Neural-network predictions for materials that may not exist (not simulated directly):

| compound | space group | theory | result |
|---|---|---|---|
| TlAsCl6 | R-3m | ML-r²SCAN+rVV10 | effective hole mass parallel to the ab plane 1.9 mₑ |
| La2HfMg3Zn10 | R-3m | ML-r²SCAN | Pugh's ductility index (B/G) 1.8 |